rhombohedral Ca4PdPbSe8O5 [R-3c, No. 167] by ML-r2SCAN meta-GGA -> κ_L (avg., isotopically pure, 300 K, r2SCAN-BTE) 0.8 W/(m·K)
hexagonal Ac2Al2GeTe2Se2 [P65, No. 170] by ML-r2SCAN meta-GGA -> κ_L (avg., isotopically pure, 300 K, r2SCAN-BTE) 1.5 W/(m·K)
monoclinic RbZnInP2 [P2/m, No. 10], temperature: 300 by ML-r2SCAN meta-GGA -> κ_L (avg., isotopically pure, 300 K, r2SCAN-BTE) 2.7 W/(m·K)
monoclinic Rb2K2RuO4 [C2/m, No. 12], for T = 300 K by ML-r2SCAN meta-GGA -> κ_lat without phonon-isotope scattering 1.5 W/(m·K)
orthorhombic ZrSnS3 [Pnma, No. 62], temperature: 300 by ML-r²SCAN+rVV10 -> κ_L (avg., isotopically pure, 300 K, r2SCAN-BTE) 2.0 W/(m·K)
Rb3Na5H8 [R-3m], at 300 K by ML-r2SCAN meta-GGA -> κ_lat without phonon-isotope scattering 2.0 W/(m·K)
orthorhombic CaAl2S4 (calcium thioaluminate) [Fddd, No. 70], for T = 300 K by ML-r²SCAN+rVV10 -> κ_lat without phonon-isotope scattering 2.9 W/(m·K)
tetragonal Ba4PdP2 [I-42d, No. 122], temperature: 300 by ML-r²SCAN+rVV10 -> κ_L (avg., isotopically pure, 300 K, r2SCAN-BTE) 1.0 W/(m·K)
orthorhombic Ba2CuInS4 [C222, No. 21] by ML-r²SCAN+rVV10 -> κ_L (avg., isotopically pure, 300 K, r2SCAN-BTE) 1.2 W/(m·K)
cubic Na2In4TePb3O12 [Fm-3m, No. 225], for T = 300 K by ML-r2SCAN meta-GGA -> κ_lat without phonon-isotope scattering 2.2 W/(m·K)
HfTi2N4 [Fd-3m] by ML-r2SCAN meta-GGA -> κ_L (avg., isotopically pure, 300 K, r2SCAN-BTE) 6 W/(m·K)
Zn2Ga2O5 [Pbca], at 300 K by ML-r2SCAN meta-GGA -> κ_lat without phonon-isotope scattering 5 W/(m·K)